Machine-learning estimates, not calculations

Compound, Method, Remark, Result
LaMg₂(111) (Fd-3m)/Hf₂Ge(112) (I4/mcm) interface, ML-predicted r²SCAN+rVV10, -, ideal work of separation (W_sep) 2.6 J/m2
GaP(100) (F-43m)/Rb₂O(100) (Fm-3m) interface, ML-predicted r²SCAN+rVV10, -, ideal work of separation (W_sep) 0.5 J/m2
P63/mmc Be(10-11) on Fd-3m C(111), ML-predicted r²SCAN+rVV10, this method failed a lab check: work of separation, ideal work of separation (W_sep) 5 J/m2
Cr₅B₃(101) (I4/mcm)/TiIr₃(110) (Pm-3m) interface, ML-predicted r²SCAN+rVV10, -, ideal work of separation (W_sep) 5.7 J/m2
MoSi₂(110) (I4/mmm)/BaTe₂(101) (I4/mcm) interface, ML-predicted r²SCAN+rVV10, this method failed a lab check: work of separation, ideal work of separation (W_sep) 1.3 J/m2
Im-3m Nb(110) on P-62m Pd2Si(10-10), ML-predicted r²SCAN+rVV10, -, ideal work of separation (W_sep) 4 J/m2
Au(001)/TiO₂(101) (anatase structure), ML-predicted r²SCAN+rVV10, this method failed a lab check: a work of adhesion's change between two substrates, separation work 0.5 J/m2
Ti(10-11) (P6₃/mmc)/TaSe₃(10-2) (P2₁/m) interface, ML-predicted r²SCAN+rVV10, -, ideal work of separation (W_sep) 2.9 J/m2
P63/m Nb3Se4(10-10) on I41md NbP(001), ML-predicted r²SCAN+rVV10, -, ideal work of separation (W_sep) 2.7 J/m2
Co₂MnAl(100) (Fm-3m)/Cu₂CdSnS₄(001) (I-42m) interface, ML-predicted r²SCAN+rVV10, this method failed a lab check: work of separation, ideal work of separation (W_sep) 2.2 J/m2
NdZn(111) (Pm-3m)/NaErS₂(0001) (R-3m) interface, ML-predicted r²SCAN+rVV10, this method failed a lab check: work of separation, ideal work of separation (W_sep) 1.3 J/m2
P42/mnm CoGa3(001) on P4/mmm TiAlN2(001) [rock salt (100)], ML-predicted r²SCAN+rVV10, -, ideal work of separation (W_sep) 2.4 J/m2
MoSi₂(001) (I4/mmm)/La₂SiO₅(010) (P2₁/c) interface, ML-predicted r²SCAN+rVV10, this method failed a lab check: work of separation, ideal work of separation (W_sep) 1.4 J/m2
LaTe(100) (Fm-3m)/BaAu₂O₄(112) (I4₁/a) interface, ML-predicted r²SCAN+rVV10, this method failed a lab check: work of separation, ideal work of separation (W_sep) 3.9 J/m2
Mo₂B(211) (I4/mcm)/Ni(110) (Fm-3m) interface, ML-predicted r²SCAN+rVV10, -, ideal work of separation (W_sep) 4.5 J/m2
BaCeO₃(010) (Pnma)/Ba₂CaWO₆(110) (I4/m) interface, ML-predicted r²SCAN+rVV10, -, ideal work of separation (W_sep) 2.3 J/m2